Properties predicted by machine learning for materials that may not exist (not first-principles results)

With ML-DFT (r2SCAN), we obtain for CaZr3NbOsPd2 (Fmmm, orthorhombic) an estimated band gap of 0.0 eV.

Calculations on a (0001)-oriented surface of Yb8C5 (R-3m, rhombohedral) with ML-DFT (r2SCAN) yield a surface energy of 0.7 J/m².

Calculations on tetragonal SnO2(100) with an orthorhombic FeAl3Si2(001) overlayer with ML-r2SCAN+rVV10 (remark: this method failed a lab check) yield a work of separation of 3.3 J/m².

With ML-hybrid DFT (HSE06), we obtain for amorphous aluminum silicon yttrium titanium oxide (Si/(Al+Si+Y+Ti) = 0.29, Y/(Al+Si+Y+Ti) = 0.17, Ti/(Al+Si+Y+Ti) = 0.1) (remark: a learned potential made the glass) an estimated gap with tail states of 4.7 eV.

With ML-r2SCAN+rVV10, we obtain for thortveitite-type In2Si2O7(110) with a trigonal SrZn2As2(10-11) overlayer (remark: this method failed a lab check) a work of separation of 0.9 J/m².

With ML-HSE06 with spin–orbit coupling, we obtain for the interface of Hg0.25Cd0.75Te with Hg0.1875Cd0.8125Se0.25Te0.75, (001) orientation, at the in-plane lattice constant of CdTe (remark: this method failed a lab check) an electron barrier from the first layer into the second of -0.1 eV.

Calculations on a-Mg–Te–Se (53 at.% Mg, 23 at.% Te and 24 at.% Se) with ML-DFT (r2SCAN) (remark: a learned potential made the glass) yield a static dielectric constant of 13.

With ML-DFT (r2SCAN), we obtain for Ti2Pt4AlSn (R-3m, rhombohedral) a plasma frequency of 3.3 eV.

Calculations on Sr and Ti on each other's sites in Sr2Ti2O5 (C2/m) (charge: 0) with ML-r2SCAN+U yield an energy to exchange two nearby atoms of 3.4 eV.

Calculations on substitutional Fe on the Ti site in Ca2Ti3O8 (C2/m, monoclinic) with ML-r2SCAN with HSE06 band edges (remark: further charges may be stable) yield a transition level above valence band (+1/0) of 1.5 eV.

Calculations on the interface of In0.5Al0.4375Ga0.0625As with Zn0.0625Mg0.9375Se, (001) orientation, at the in-plane lattice constant of InP with ML-HSE06 with spin–orbit coupling (remark: this method failed a lab check) yield an electron barrier from the first layer into the second of 0.5 eV.

Calculations on Rb2Mo2O7 (rubidium dimolybdate) (Ama2, orthorhombic) with ML-DFT (r2SCAN) yield a hole mass of 13 m_e.

Calculations on substitutional Er on the Zn site in ordered Mg0.125Zn0.875O (P3m1, trigonal) with ML-hybrid DFT (HSE06) (remark: further charges may be stable; 4f levels left out) yield a transition level above valence band (+1/0) of 2.8 eV.

Calculations on In0.125Al0.6875Ga0.1875P0.625Sb0.375/In0.6875Ga0.3125P0.5625Sb0.4375 on GaAs(001) with ML-HSE06 with spin–orbit coupling (remark: this method failed a lab check) yield an electron barrier from the first layer into the second of -0.2 eV.

With ML-r2SCAN with HSE06 band edges, we obtain for substitutional W on the Sb site in half-Heusler ZrRhSb (remark: further charges may be stable) a transition level above valence band (0/-1) of 0.7 eV.

Calculations on a face-centered cubic Rh(111)/orthorhombic SnS(100) Schottky contact with ML-r2SCAN+rVV10 with HSE06 band edges (remark: this method failed a lab check) yield an electron barrier of 0.4 eV.